# Estimates from a network trained on simulations for known or invented materials (not first-principles results)

ML-r2SCAN+rVV10 run on P63/mcm Mn5Ge3(0001) on P63/mmc MoS2(0001) finished: interfacial dipole = -1.36 eV
ML-r2SCAN+rVV10 run on cubic CaF₂(111) covered by cubic ZrB₁₂(100) finished: interfacial dipole = 1.56 eV
ML-r2SCAN+rVV10 run on hexagonal MoTe₂(0001) covered by cubic Xe(110), fit 2 finished: interfacial dipole = -0.15 eV
ML-r2SCAN+rVV10 run on cubic TaRuSb(100) covered by cubic Lu₂Ti₂O₇(110) finished: interfacial dipole = -0.94 eV
ML-r2SCAN+rVV10 run on trigonal BaMg₂Sb₂(0001) covered by hexagonal TiB₂(0001) finished: interfacial dipole = 2.10 eV
ML-r2SCAN+rVV10 run on orthorhombic SrSnO₃(010) covered by orthorhombic Li₃PO₄(101) finished: interfacial dipole = -0.43 eV
ML-r2SCAN+rVV10 run on P-3m1 HfS2(0001) on Fd-3m Si(110), fit 4 finished: interfacial dipole = 0.61 eV
ML-r2SCAN+rVV10 run on I-42m Cu2CdSnS4(001) on Fm-3m BaS(100) finished: interfacial dipole = 1.21 eV